Q: What does ML-HSE06 give for Zr₂Ag₂ClF₆ (P4/nmm)?
A: The estimated band gap is 0.00 eV.

Task: estimate the ML-HSE06 with spin-orbit coupling result for CuAu₃Te₂ (R-3m).
Answer: estimated band gap 1.22 eV

Q: What does ML-HSE06 give for Cr₅(PCu₄)₂(P₂Cu₇)₂ (P2₁/c)?
A: The estimated band gap is 0.00 eV.

Q: What does ML-HSE06 give for Tm₃Ta₄FeS₁₀ (P6₃/mmc) (remark: 4f levels left out)?
A: The estimated band gap is 0.06 eV.

Q: What does ML-HSE06 give for YLuH₆ (R-3m)?
A: The estimated band gap is 0.58 eV.

Q: What does ML-HSE06 give for CdY5Se4 (R-3m)?
A: The estimated band gap is 0.00 eV.

Task: estimate the ML-DD-r2SCANH with spin-orbit coupling result for NbSbO5 (P4/nmm).
Answer: estimated band gap 4.37 eV

Q: What does ML-HSE06 give for Li7USe6 (R3)?
A: The estimated band gap is 2.39 eV.